Estimated by a model fitted to DFT

We ran estimated r²SCAN+rVV10 on Fm-3m Co2FeAl(110) on Fm-3m Tl2PtCl6(110) (remark: this method failed a lab check: work of separation) and found that its work of separation is 1.28 J/m².

When Pnma PtSi(101) on Fm-3m ZrC(100) is calculated with estimated r²SCAN+rVV10, the work of separation is 2.63 J/m².

When Fm-3m NdSe(100) on P-3m1 MgAl2C2(0001) is calculated with estimated r²SCAN+rVV10 (remark: this method failed a lab check: work of separation), the work of separation is 1.01 J/m².

We ran estimated r²SCAN+rVV10 on P63/mmc RhTe(10-11) on P-3m1 Sm2O2S(0001) (remark: this method failed a lab check: work of separation) and found that its work of separation is 0.86 J/m².

When a rhombohedral PtTe(0001)/orthorhombic Pt₃Ge₂(100) junction is calculated with estimated r²SCAN+rVV10, the work of separation is 1.65 J/m².

We ran estimated r²SCAN+rVV10 on Pnma SrSnO3(010) on Pm-3m UO3(100) and found that its work of separation is 1.38 J/m².

We ran estimated r²SCAN+rVV10 on the SnO₂(101) (rutile type)–K(110) interface (remark: this method failed a lab check: a work of adhesion's change between two substrates) and found that its work of separation is 1.76 J/m².

When an orthorhombic YGe(001)/tetragonal Si₃Ge(210) [diamond structure (310)] junction is calculated with estimated r²SCAN+rVV10 (remark: this method failed a lab check: work of separation), the work of separation is 2.02 J/m².

We ran estimated r²SCAN+rVV10 on a rhombohedral Y₂C(10-14)/cubic AlSb(110) junction (remark: this method failed a lab check: work of separation) and found that its work of separation is 1.67 J/m².

We ran estimated r²SCAN+rVV10 on an orthorhombic Ba₂PdF₆(100)/cubic NaCl(100) junction and found that its work of separation is 0.44 J/m².

When P4/mmm MnIr(110) on I-43d Y2C3(100) is calculated with estimated r²SCAN+rVV10, the work of separation is 2.86 J/m².

We ran estimated r²SCAN+rVV10 on a trigonal Co₂AlSi₂(11-20)/hexagonal TaSi₂(10-10) junction and found that its work of separation is 3.44 J/m².

When Pnma SrCaGe(100) on P-3c1 Mg4Nb2O9(0001) is calculated with estimated r²SCAN+rVV10, the work of separation is 1.52 J/m².

We ran estimated r²SCAN+rVV10 on Pm-3m Ti3AlC(110) on P4/nmm BiOI(001) (remark: this method failed a lab check: work of separation) and found that its work of separation is 1.29 J/m².

We ran estimated r²SCAN+rVV10 on Fm-3m Ag(111) on P3112 V6C5(0001) and found that its work of separation is 2.78 J/m².

We ran estimated r²SCAN+rVV10 on a cubic TaN(100)/cubic TiNiSn(110) junction (remark: this method failed a lab check: work of separation) and found that its work of separation is 2.48 J/m².